compound; theory; remark; electron barrier height [eV]
monolayer GaSe on HfSiS; ML-r2SCAN+rVV10 with HSE06 band edges; this method failed a lab check; 1.40
Cu3Au(111)/1L BiOCl contact; ML-r2SCAN+rVV10 with HSE06 band edges; this method failed a lab check; -0.17
monolayer PbI2 on Ru(10-10); ML-r2SCAN+rVV10 with HSE06 band edges; this method failed a lab check; 0.20
CuZn(110)/1L ZrNCl contact; ML-r2SCAN+rVV10 with HSE06 band edges; this method failed a lab check; 0.26
Co(10-10)/1L MoS2 contact; ML-r2SCAN+rVV10 with HSE06 band edges; this method failed a lab check; 0.68
monolayer h-BN on V(110); ML-r2SCAN+rVV10 with HSE06 band edges; this method failed a lab check; 1.95
Y(0001)/1L MoSSe (Se side down) contact; ML-r2SCAN+rVV10 with HSE06 band edges; this method failed a lab check; 0.63
ZrC(100)/1L BiOCl contact; ML-r2SCAN+rVV10 with HSE06 band edges; this method failed a lab check; -0.35
Ni(100)/1L PtTe2 contact; ML-r2SCAN+rVV10 with HSE06 band edges; this method failed a lab check; 0.99
AuAl2(111)/1L BiOCl contact; ML-r2SCAN+rVV10 with HSE06 band edges; this method failed a lab check; -0.37
Al(111)/1L ZrSe3 contact; ML-r2SCAN+rVV10 with HSE06 band edges; this method failed a lab check; 0.32
TiS2/1L GaSe contact; ML-r2SCAN+rVV10 with HSE06 band edges; this method failed a lab check; 2.39
PdBi2/1L MoSSe (Se side down) contact; ML-r2SCAN+rVV10 with HSE06 band edges; this method failed a lab check; 0.51
monolayer arsenene on VN(100); ML-r2SCAN+rVV10 with HSE06 band edges; this method failed a lab check; 0.35
monolayer WSe2 on PtTe; ML-r2SCAN+rVV10 with HSE06 band edges; this method failed a lab check; 1.25
Pb(110)/1L WSi2N4 contact; ML-r2SCAN+rVV10 with HSE06 band edges; this method failed a lab check; 0.63